- Chevrel-phase AgMo₆S₈(21-31): ML-r2SCAN electron work function 5.2 eV
- Sn8MoO12(SO4)7 [C2]: ML-r2SCANh estimated bandgap 4.4 eV
- La₂Se₂S [R-3m], point defect Hᵢ: ML-HSE06 (remark: further charges may be stable) transition level ε(0/1+) measured from the VBM 1.8 eV
- YSr₃Zn₄ [Im-3m]: ML-r2SCAN estimated bandgap 0.0 eV